Calculated results with some random noise added

baddeleyite-type HfO2, Sr-Ca pair (Sr(Hf)–Ca(Hf)); approximate HSE (remark: the host may rearrange around Ca_Hf–Sr_Hf(-1); the host may rearrange around Ca_Hf(0)); binding energy (positive if they attract) (Ca_Hf(0) + Sr_Hf(-1) → Ca_Hf–Sr_Hf(-1)): 1.37 eV
4H-SiC, Ti-As pair (Ti(Si)–As(Si)); approximate HSE; binding energy (positive if they attract) (As_Si(+1) + Ti_Si(0) → As_Si–Ti_Si(+1)): -0.11 eV